Estimates from a network trained on simulations for known or invented materials

formula & symmetry & functional & remark & result \\
\hline
orthorhombic Rb2SrCdSb2 & Pmc2_1 & ML-r2SCAN+rVV10 & - & estimated band gap 0.60 eV \\
rhombohedral ScZn2CdN3 & R3m & ML-r2SCAN & - & shear modulus 64 GPa \\
(110)-oriented orthorhombic Rh3B2 surface & Fdd2 & ML-r2SCAN & - & surface energy 2.12 J/m2 \\
H6C5N2O2 & P-1 & ML-r2SCAN+rVV10 & - & shear modulus 6.9 GPa \\
amorphous zirconium lanthanum oxide (La/(Zr+La) = 0.45) & - & ML-r2SCAN+rVV10 & a learned potential made the glass & density 5.84 g/cm³ \\
(010)-oriented orthorhombic NdNiGe3 surface & Cmmm & ML-r2SCAN & - & surface energy 1.45 J/m2 \\
W-B-Ta metallic glass (30 at.% B and 7 at.% Ta, balance W) & - & ML-r2SCAN & a learned potential made the glass & density 16.39 g/cm³ \\
orthorhombic (NH4)4As4S8·2H2O & Pbam & ML-r2SCAN+rVV10 & - & formation energy -0.44 eV/atom \\